Rough figures, taken from calculations and perturbed at random.

Within the approximate DFT (r2SCAN) approximation, the highest saddle-point energy for solute jumps for diffusion of Sc-site Ti via Sc vacancies in bixbyite scandium oxide (Ia-3, No. 206, doubly negative) takes the value 3.03 eV.
Modelling Cl as an interstitial at the interface of Si0.5Ge0.5 on Si(111) (1.95×10¹⁴ per cm²) (remark: the alloy is an ordered stand-in) with approximate hybrid DFT (HSE06), one finds that the partition energy in Si0.5Ge0.5 relative to Si is about -0.30 eV.
Result for diffusion of Ru-site Cr via Ru vacancies in ruthenium (Ru), approximate DFT (r2SCAN) level, ΔE_m for 3D migration: 1.8 eV.
Applied to a missing In atom (v_In) in IGZO (InGaZnO4) (P2/m, No. 10, modeled as an ordered alloy) (remark: the host may rearrange around v_In(0)), approximate PBE0 gives the (0/2-) defect level above the top of the valence band as 1.80 eV.
For interstitial B (B_i) diffusion in zircon-type hafnium silicate (I4_1/amd, No. 141, singly negative), the upper-bound migration barrier for 3D percolation at the approximate DFT (r2SCAN) level of theory is about 1.67 eV.
For a system consisting of diffusion of Al-site B via Al vacancies in aluminum nitride (AlN) (triply negative), the approximate DFT (r2SCAN) highest saddle-point energy for solute jumps is about 1.66 eV.
Entry for Ti migration by the vacancy mechanism in Sc2O3 (Ia-3, bixbyite, on Sc's site, paired with a vacancy of Sc, charge -2): approximate hybrid DFT (HSE06) ΔE_m for 3D migration = 2.71 eV.
The entry for 1L-WS2/1L-WSe2 records the approximate r²SCAN+rVV10 with HSE06 band edges conduction band lineup (top layer measured from the bottom layer) as -0.1 eV.
Note that the approximate hybrid DFT (HSE06) energy on the substitutional site in the interior of Ge relative to the main interface site for C in place of Ge at the interface of GaAs on Ge(001) (1.55×10¹⁴ per cm²) is 0.30 eV.
